# Estimates from a network trained on simulations

## amorphous Hf72Mg28 oxide
ML-r²SCAN+rVV10 results
remark: a learned potential made the glass
elastic modulus: 147 GPa

## Rh(111) bonded to Ta₂O₅(111)
ML-r²SCAN+rVV10 with HSE06 band edges results
electron Schottky barrier: 1.47 eV